These calculated values have been blurred a little, so none is exact

| Crystal | Symmetry | Case | Method | Remark | Result |
|---|---|---|---|---|---|
| monoclinic HfO2 | - | Sc_{Hf}-W_{Hf} complex | approximate DFT-HSE06 | - | association energy (energy released on pairing) for Sc_{Hf}′ + W_{Hf}^{•} -> (Sc_{Hf}–W_{Hf})^{×} 1.02 eV |
| alpha-quartz SiO2 | P3221 | vacancy of O next to a vacancy of O | approximate DFT-HSE06 | v_O–v_O(+2) may not be converged | association energy (energy released on pairing) for V_{O}^{×} + V_{O}^{••} -> (V_{O}–V_{O})^{••} 0.82 eV |